Machine-learning estimates, not calculations

At the surrogate HSE06 hybrid DFT level, iodine diffusing interstitially in tetragonal tin monoxide (+1 charge state) shows a migration barrier of 0.7 eV.

At the surrogate r2SCAN meta-GGA level, Ru migration by the interstitial mechanism in Si2N2O (Cmc21) (orthorhombic, charge +2) shows a migration barrier of 0.88 eV.

According to estimated HSE06 hybrid DFT, tungsten diffusing interstitially in 4H-silicon carbide (+2 charge state) has a migration barrier of 2.89 eV.

According to ML-predicted r2SCAN meta-GGA, gold diffusing interstitially in rutile titanium dioxide (-1 charge state) has a migration barrier of 0.93 eV.